| Crystal | Symmetry | Method | ε$_{2}$^inter(0.75 eV) |
|---|---|---|---|
| Nb$_{4}$GaC$_{2}$Te | P-6m2, hexagonal | ML-r2SCAN | 48.6 |
| NiInPt$_{2}$ | P4/mmm, tetragonal | ML-r2SCAN | 44.9 |
| Zr$_{3}$Ta$_{6}$CuSn$_{2}$Au | P-3m1, trigonal | ML-r2SCAN | 53 |
| SrNiOIn | R3m, rhombohedral | ML-r2SCAN | 15.1 |
| Ag$_{2}$Zn$_{9}$Ga | P4/mmm, tetragonal | ML-r2SCAN | 90 |
| Ca$_{8}$AgGa$_{2}$ | C2/m, monoclinic | ML-r2SCAN | 39.6 |
| Cr$_{5}$Si$_{4}$ | P6$_{3}$/mcm, hexagonal | ML-r2SCAN | 40.6 |
| Ca2Mn4AlSi3 | P-4m2 | ML-r2SCAN | 24.7 |
| Na$_{4}$LaBPdN$_{3}$ | P3m1, trigonal | ML-r2SCAN | 6.6 |
| VNi$_{2}$B$_{4}$ | Immm, orthorhombic | ML-r2SCAN | 31.8 |
| V$_{3}$Mo$_{2}$Pd | C2/m, monoclinic | ML-r2SCAN | 91 |
| Mg$_{5}$PdZn$_{4}$ | P4/mmm, tetragonal | ML-r2SCAN | 84 |
| LaScGa$_{2}$PdRu$_{2}$Rh | C2, monoclinic | ML-r2SCAN | 42.8 |
| Y$_{8}$Si$_{3}$PTe$_{4}$ | R-3m, rhombohedral | ML-r2SCAN+rVV10 | 1.01 |
| BaAu2Ga2 | I4/mmm | ML-r2SCAN+rVV10 | 30.9 |
| MgZrIn$_{4}$Sb$_{2}$ | P-31m, trigonal | ML-r2SCAN | 53 |
| Cu5Au5In2 | C2/m | ML-r2SCAN | 44.2 |
| YbW$_{3}$O$_{9}$ | P6mm, hexagonal | ML-r2SCAN+U | 4.21 |
| Ba2SrSi6 | P6/mmm | ML-r2SCAN | 36.9 |
| Ca2La2Ga4Ag2Sn | Cmm2 | ML-r2SCAN | 33.5 |
| SrTaNi$_{4}$Sn$_{2}$ | P-6m2, hexagonal | ML-r2SCAN | 22.4 |
| La$_{5}$Sm$_{10}$Al$_{6}$Sn$_{15}$ | C2/m, monoclinic | ML-r2SCAN | 30.9 |
| Ca7In3Ga3Ag3Au21 | P-6m2 | ML-r2SCAN | 65 |
| Cr$_{3}$Ga | Pm-3n, cubic | ML-r2SCAN | 31.6 |
| ZrPd3Si2 | Cmmm | ML-r2SCAN | 36.0 |
| MoIrAl$_{2}$ | P4/mmm, tetragonal | ML-r2SCAN | 25.2 |
| InSb$_{3}$Te$_{3}$PSe$_{3}$S | R3m, rhombohedral | ML-r2SCAN+rVV10 | 6.7 |
| CaCuSn | P-6m2, hexagonal | ML-r2SCAN | 6.7 |
| La$_{3}$Mg$_{2}$Mn$_{2}$Ga$_{12}$Rh | P-6m2, hexagonal | ML-r2SCAN | 53 |
| LaIrPdCd$_{2}$ | P2$_{1}$/m, monoclinic | ML-r2SCAN | 44.2 |
| Au$_{6}$Si$_{5}$ | R3m, rhombohedral | ML-r2SCAN | 34.6 |
| Zr2In2Sn3 | P63/mmc | ML-r2SCAN | 53 |